Approximate values from a learned model for materials that may not exist.

With ML-r2SCAN, we obtain for monoclinic Au4Pd3Zr2 (space group C2/m, monoclinic) a permittivity at 633 nm (ε1) of 9.5.

With ML-r2SCAN, we obtain for orthorhombic Fe2TlTm6 (space group Immm, orthorhombic) a permittivity at 633 nm (ε1) of 0.2.

With ML-r2SCAN, we obtain for monoclinic Ca2FeGe2Rh (space group Pm, monoclinic) a permittivity at 633 nm (ε1) of 0.7.

Calculations on rhombohedral Ag2Pt15Sr2 (space group R-3m, rhombohedral) with ML-r2SCAN yield a permittivity at 633 nm (ε1) of -10.0.

With ML-r2SCAN, we obtain for tetragonal Al4Pd23Sc4Sr6 (space group P4/mmm, tetragonal) a permittivity at 633 nm (ε1) of -1.0.

With ML-r2SCAN, we obtain for orthorhombic AgHfIn (space group Cmcm, orthorhombic) a permittivity at 633 nm (ε1) of 4.8.

With ML-r2SCAN, we obtain for tetragonal Au5SiTa (space group P4/mmm, tetragonal) a permittivity at 633 nm (ε1) of -3.9.

Calculations on rhombohedral GaPd4Sc2Sr (space group R-3m, rhombohedral) with ML-r2SCAN yield a permittivity at 633 nm (ε1) of -4.3.